Surrogate-model predictions

estimated r2SCAN+rVV10 predicts that tetragonal WSi2(101)/orthorhombic LaRh(001) has a work of separation W_sep of 2.78 J/m².
estimated r2SCAN+rVV10 predicts that Pm-3m VRh3(100) on Im-3m V(100) has a work of separation W_sep of 5.01 J/m².
estimated r2SCAN+rVV10 predicts that P4/mmm FePt(001) on Pm-3m KTaO3(100) (remark: this method failed a lab check: work of separation) has a work of separation W_sep of 0.22 J/m².
estimated r2SCAN+rVV10 gives tetragonal Mo2N(101)/hexagonal YSi2(10-11) a work of separation W_sep of 3.89 J/m².
estimated r2SCAN+rVV10 predicts that orthorhombic V2B3(010)/L12 ThRh3(100) has a work of separation W_sep of 7.15 J/m².
estimated r2SCAN+rVV10 predicts that I4/mmm Pt2Si(100) on Fm-3m LiI(100) (remark: this method failed a lab check: work of separation) has a work of separation W_sep of 0.59 J/m².
estimated r2SCAN+rVV10 predicts that cubic Laves phase MgCu2(100)/rock-salt NbN(100) has a work of separation W_sep of 1.83 J/m².
estimated r2SCAN+rVV10 predicts that hexagonal Zr(0001)/orthorhombic FeSe2(001) (remark: this method failed a lab check: work of separation) has a work of separation W_sep of 3.49 J/m².
estimated r2SCAN+rVV10 gives tetragonal Hf3Si2(100)/L12 PaIr3(100) a work of separation W_sep of 5.62 J/m².
estimated r2SCAN+rVV10 gives orthorhombic perovskite BaPbO3(110)/zircon-type ThSiO4(110) a work of separation W_sep of 1.43 J/m².
estimated r2SCAN+rVV10 gives orthorhombic V3B4(001)/cubic NdSe(100) a work of separation W_sep of 2.6 J/m².
estimated r2SCAN+rVV10 predicts that the Zr(0001)/α-MoB-structured WB(112) interface (remark: this method has passed no lab check, and failed one on pairs that react) has a work of separation W_sep of 4.57 J/m².
estimated r2SCAN+rVV10 gives P-3m1 Co2AlSi2(0001) on P-3m1 CaCd2P2(10-11) (remark: this method failed a lab check: work of separation) a work of separation W_sep of 0.99 J/m².
estimated r2SCAN+rVV10 predicts that the Re(0001)/Pd-terminated delafossite-structured PdCoO2(0001) interface (remark: this method has passed no lab check, and failed one on pairs that react) has a work of separation W_sep of 5.58 J/m².
estimated r2SCAN+rVV10 gives Pmmn Ag3Sn(100) on P6/mmm LaCu2(10-11) a work of separation W_sep of 1.94 J/m².
estimated r2SCAN+rVV10 predicts that orthorhombic LaInO3(100)/tetragonal CuGaS2(101) has a work of separation W_sep of 1.17 J/m².
estimated r2SCAN+rVV10 predicts that vacancy-ordered double perovskite Cs2ZrCl6(110)/orthorhombic inverse perovskite Sr3SiO(010) has a work of separation W_sep of 0.44 J/m².
estimated r2SCAN+rVV10 predicts that tetragonal Nb3B2(100)/cubic AuZn(110) has a work of separation W_sep of 3.2 J/m².
estimated r2SCAN+rVV10 gives cubic ZrC(100)/cubic TiC(100) a work of separation W_sep of 2.04 J/m².
estimated r2SCAN+rVV10 gives tetragonal Cu2WS4(001)/cubic GaSb(100) a work of separation W_sep of 0.28 J/m².
estimated r2SCAN+rVV10 predicts that orthorhombic SiS2(110)/cubic GaP(110) has a work of separation W_sep of 0.18 J/m².
estimated r2SCAN+rVV10 predicts that Fm-3m Co(111) on F-43m AlSb(110) (remark: this method failed a lab check: work of separation) has a work of separation W_sep of 2.04 J/m².
estimated r2SCAN+rVV10 gives Im-3m Nb(110) on I4/m Ta4N5(001) a work of separation W_sep of 3.43 J/m².
estimated r2SCAN+rVV10 predicts that Fm-3m Au(110) on Fm-3m Ni(100) has a work of separation W_sep of 3.22 J/m².